formula & method & remark & density [g/cm³] \\
\hline
a-Zr0.74Ta0.15Ba0.11O1.96 & ML-r2SCAN+rVV10 & a learned potential made the glass & 5.88 \\
a-Y0.48Si0.45Al0.07O1.72 & ML-r2SCAN+rVV10 & a learned potential made the glass & 3.91 \\
amorphous aluminum boron silicon oxynitride (Al0.5B0.27Si0.23O1.497N0.079) & ML-r2SCAN+rVV10 & a learned potential made the glass & 2.58 \\
amorphous Sb29Si13Ge14Se44 & ML-r2SCAN+rVV10 & a learned potential made the glass & 4.66 \\
a-Ge0.45Te0.29Se0.26 & ML-r2SCAN+rVV10 & a learned potential made the glass & 5.14 \\
amorphous Ge40As22S29Te9 & ML-r2SCAN+rVV10 & a learned potential made the glass & 4.32 \\
amorphous Cr59Ni16B25 & ML-DFT-r2SCAN & a learned potential made the glass & 6.81 \\
a-B0.38Hf0.36Si0.26O1.81 & ML-r2SCAN+rVV10 & a learned potential made the glass & 4.74 \\
amorphous Sc57Al28La15 oxide & ML-r2SCAN+rVV10 & a learned potential made the glass & 4.18 \\
amorphous Ti61Ga39 oxide & ML-r2SCAN+rVV10 & a learned potential made the glass & 4.34 \\
amorphous Ni0.85B0.08Ga0.07 alloy & ML-DFT-r2SCAN & a learned potential made the glass & 8.76 \\
amorphous lanthanum aluminum oxynitride (La0.76Al0.24O0.75N0.5) & ML-r2SCAN+rVV10 & a learned potential made the glass & 5.73 \\
amorphous Co0.74La0.21W0.05 alloy & ML-DFT-r2SCAN & a learned potential made the glass & 8.31 \\
a-Ge0.42Te0.34Se0.24 & ML-r2SCAN+rVV10 & a learned potential made the glass & 5.10 \\
amorphous silicon yttrium oxynitride (Si0.84Y0.16O0.805N0.743) & ML-r2SCAN+rVV10 & a learned potential made the glass & 3.20 \\
amorphous Si18In10Te72 & ML-r2SCAN+rVV10 & a learned potential made the glass & 4.99 \\
a-In0.47Ge0.24Zn0.18Si0.11O1.58 & ML-r2SCAN+rVV10 & a learned potential made the glass & 5.59 \\
a-Hf0.58Ta0.42O2.21 & ML-r2SCAN+rVV10 & a learned potential made the glass & 8.76 \\
a-La0.61Nb0.22Ti0.17O1.81 & ML-r2SCAN+rVV10 & a learned potential made the glass & 5.65 \\
a-Zn0.77Ti0.12In0.11O1.18 & ML-r2SCAN+rVV10 & a learned potential made the glass & 5.56 \\
amorphous Y73Mo16Ta11 oxide & ML-r2SCAN+rVV10 & a learned potential made the glass & 5.76 \\
amorphous tellurium germanium boron oxynitride (Te0.68Ge0.23B0.09O1.235N0.48) & ML-r2SCAN+rVV10 & a learned potential made the glass & 5.04 \\
amorphous Ge65B27K8 oxide & ML-r2SCAN+rVV10 & a learned potential made the glass & 3.30 \\
amorphous niobium silicon zirconium oxynitride (Nb0.44Si0.35Zr0.21O2.058N0.108) & ML-r2SCAN+rVV10 & a learned potential made the glass & 3.91 \\
a-Zn0.42In0.33Sn0.13Ge0.12O1.42 & ML-r2SCAN+rVV10 & a learned potential made the glass & 6.11 \\
a-Al0.6Si0.27Y0.13O1.64 & ML-r2SCAN+rVV10 & a learned potential made the glass & 3.22 \\
amorphous Co0.62Zr0.23B0.15 alloy & ML-DFT-r2SCAN & a learned potential made the glass & 7.85 \\
a-La0.74Te0.17Hf0.09O1.63 & ML-r2SCAN+rVV10 & a learned potential made the glass & 6.35 \\
amorphous Si60Ti22Zr11Sr7 oxide & ML-r2SCAN+rVV10 & a learned potential made the glass & 3.00 \\
amorphous Zr0.66Ni0.24Mo0.1 alloy & ML-DFT-r2SCAN & a learned potential made the glass & 7.25 \\
amorphous Co0.68Ga0.23La0.09 alloy & ML-DFT-r2SCAN & a learned potential made the glass & 8.10 \\
amorphous Sr91Cr9 oxide & ML-r2SCAN+rVV10 & a learned potential made the glass & 4.50 \\